Surrogate-model predictions

We ran ML-predicted HSE06 on Fe at a Hf site paired with the Hf vacancy in monoclinic HfO2 [P21/c] (remark: shallow levels aren't counted) and found that its transition level for -3/-4 relative to the VBM is 2.4 eV.
When As on Zr's site next to F on O's site in monoclinic ZrO2 is calculated with ML-estimated HSE06, the binding energy of the neutral pair is 2.65 eV.
We ran ML-estimated HSE06 on Ag occupying one C site paired with Ga occupying one C site at nearest-neighbour distance in 4H-SiC (remark: shallow levels aren't counted) and found that its (-2/-3) level measured from the valence band maximum is 2.81 eV.
We ran estimated r2SCAN on Au atom at an interstitial site in charge state +3 in SiO2 [P3221] (α-quartz) and found that its hopping barrier for long-range diffusion is 0.61 eV.